Machine-learning estimates for known or invented materials (not calculations).

[an ML model of the study of adsorption in HSE06+D4 (starting from r2SCAN's structures)] K₂O₂₂SrTi₁₀(010) surface (Cm): ΔE_ads(NH₃) at the HSE06-D4 level = -1.34 eV
[ML-r2SCAN+rVV10] C40-type TaSi₂(112̄1) covered by Rh(001) (remark: this method failed a lab check): work of separation W_sep = 5.34 J/m2
[ML-r2SCAN] Ca3Pt2P3 (Cmcm), (111) surface: workfunction = 3.26 eV
[ML-r2SCAN] melt-quenched amorphous 73.9Al₂O₃·26.1SiO₂ (remark: a learned potential made the glass): low-frequency dielectric constant = 7.8
[ML-r2SCAN+rVV10] melt-quenched amorphous 53.4TiO₂·25.1HfO₂·16.8SrO·4.7Ta₂O₅ (remark: a learned potential made the glass): energy of formation = -3.42 eV/atom
[ML-r2SCAN on a learned potential's paths] Al₃O₆Sc (Pca2₁), Alᵢ diffusion, ion charge: 2, path: the easiest: diffusion barrier = 1.76 eV
[ML-r2SCAN] BiNbZr (I4/mmm): estimated band gap Eg = 0.00 eV
[ML-r2SCAN+rVV10] Sn(101)/ML WSi₂N₄: unrelaxed work of adhesion = 0.29 J/m2